Machine-learning estimates, not calculations

ML-r²SCAN+rVV10 gives monoclinic HfSe3(10-1) on an orthorhombic Sr3GeO(100) substrate an ideal work of separation of 1.63 J/m2.

ML-r²SCAN+rVV10 predicts that P42/mnm TiO2(110) on P63/m Si3N4(11-20) has an ideal work of separation of 2.2 J/m2.

ML-r²SCAN+rVV10 gives trigonal SnSe2(0001) on a hexagonal MoSe2(0001) substrate an ideal work of separation of 0.27 J/m2.

ML-r²SCAN+rVV10 gives trigonal PtSe2(0001) on a monoclinic NbSb2(20-1) substrate an ideal work of separation of 0.52 J/m2.

ML-r²SCAN+rVV10 predicts that CoAl(110) on HfGeO4(112) (scheelite structure) (remark: this method failed a lab check: a work of adhesion's change between two substrates) has an ideal work of separation of 2.21 J/m2.

ML-r²SCAN+rVV10 gives tetragonal Hf2Si(001) on a L-Mg2NF(001) substrate (remark: this method failed a lab check: work of separation) an ideal work of separation of 2.05 J/m2.

ML-r²SCAN+rVV10 gives hexagonal TaS2(0001) on a tetragonal CoGa3(111) substrate an ideal work of separation of 1.21 J/m2.

ML-r²SCAN+rVV10 gives I4/mmm NbGa3(112) on Fm-3m LiBr(100) (remark: this method failed a lab check: work of separation) an ideal work of separation of 0.44 J/m2.